Surrogate-model predictions

| Compound | Method | Remark | Result |
|---|---|---|---|
| Al (100)/Nb2AlC (0001) interface | surrogate r²SCAN+rVV10 | - | work of separation (WoS) 4.28 J m-2 |
| Co2B (101)/cubic CdS (110) interface | surrogate r²SCAN+rVV10 | this method failed a lab check: work of separation | work of separation (WoS) 1.43 J m-2 |
| Co2MnSn (110)/FeSi (110) interface | surrogate r²SCAN+rVV10 | this method failed a lab check: work of separation | work of separation (WoS) 3.94 J m-2 |
| PtTe (0001)/SrCaGe (001) interface | surrogate r²SCAN+rVV10 | this method failed a lab check: work of separation | work of separation (WoS) 0.96 J m-2 |
| Rh (001)/MgB-terminated aluminium diboride-structured MgB2 (10−14) interface | surrogate r²SCAN+rVV10 | this method has passed no lab check, and failed one on pairs that react | interfacial cleavage energy 4.09 J m-2 |
| TiSb2 (112)/Er2O2Se (0001) interface | surrogate r²SCAN+rVV10 | this method failed a lab check: work of separation | work of separation (WoS) 0.98 J m-2 |
| Ni2In3 (0001)/Cr2O3 (0001) interface | surrogate r²SCAN+rVV10 | this method failed a lab check: work of separation | work of separation (WoS) 1.66 J m-2 |
| P63mc CuI(10-10) on R3m InSe(0001) | surrogate r²SCAN+rVV10 | - | work of separation (WoS) 0.17 J m-2 |
| I4/m Hf5Te4(100) on P-421c Pd4Se(100) | surrogate r²SCAN+rVV10 | - | work of separation (WoS) 2.45 J m-2 |
| Zr (0001)/HfO2 (101) (tetragonal zirconia type) interface | surrogate r²SCAN+rVV10 | this method failed a lab check: a work of adhesion's change between two substrates | interfacial cleavage energy 2.13 J m-2 |
| Ru (0001)/orthorhombic perovskite-structured LaGaO3 (120) interface | surrogate r²SCAN+rVV10 | this method failed a lab check: a work of adhesion's change between two substrates | interfacial cleavage energy 1.71 J m-2 |
| Pb (001)/Ti-terminated aluminium diboride-structured TiB2 (0001) interface | surrogate r²SCAN+rVV10 | this method has passed no lab check, and failed one on pairs that react | interfacial cleavage energy 2.75 J m-2 |
| Pm-3m PrHg(111) on P63/mmc NbSe2(0001) | surrogate r²SCAN+rVV10 | - | work of separation (WoS) 1.79 J m-2 |
| Sb (0001)/olivine-structured BeAl2O4 (100) interface | surrogate r²SCAN+rVV10 | this method failed a lab check: a work of adhesion's change between two substrates | interfacial cleavage energy 0.56 J m-2 |
| Ta3Al2C (110)/CaAg (001) interface | surrogate r²SCAN+rVV10 | - | work of separation (WoS) 2.21 J m-2 |
| Ti (0001)/rock salt-structured KBr (110) interface | surrogate r²SCAN+rVV10 | this method failed a lab check: a work of adhesion's change between two substrates | interfacial cleavage energy 0.68 J m-2 |
| Ca (111)/Os (0001) interface | surrogate r²SCAN+rVV10 | - | work of separation (WoS) 2.82 J m-2 |
| Fd-3m LaRu2(110) on P-6m2 MoP(10-11) | surrogate r²SCAN+rVV10 | - | work of separation (WoS) 3.79 J m-2 |
| CoSn (20-21)/LaNbO4 (110) interface | surrogate r²SCAN+rVV10 | this method failed a lab check: work of separation | work of separation (WoS) 0.75 J m-2 |
| VIr3 (100)/KGa3 (112) interface | surrogate r²SCAN+rVV10 | this method failed a lab check: work of separation | work of separation (WoS) 3.65 J m-2 |
| Li3NbO4 (100)/LiCl (100) interface | surrogate r²SCAN+rVV10 | - | work of separation (WoS) 0.36 J m-2 |
| P63/mmc WS2(0001) on Pmc21 AlInN2(010) [wurtzite (10-10)] | surrogate r²SCAN+rVV10 | - | work of separation (WoS) 0.64 J m-2 |
| HfW2 (100)/Na (100) interface | surrogate r²SCAN+rVV10 | - | work of separation (WoS) 1.63 J m-2 |
| Al (100)/ZrRh3 (100) interface | surrogate r²SCAN+rVV10 | - | work of separation (WoS) 6.18 J m-2 |